# Estimates from a network trained on simulations for known or invented materials

We ran ML-r2SCAN+rVV10 on FMnGe in P4/nmm and found that its shear modulus is 28.0 GPa.